# ML estimates for known or invented materials (not calculations)

ML-HSE06 run on Rb2Ag2PuSe4 (C2/m) finished: predicted band gap = 0.73 eV
ML-HSE06 run on InGeTe3 (P-31m) finished: predicted band gap = 0.95 eV